ML-r2SCAN predicts that monoclinic ZrN<sub>2</sub>H<sub>2</sub> (Cm) has a minimal lattice thermal conductivity (k<sub>min</sub>) of 1.44 W/m-K.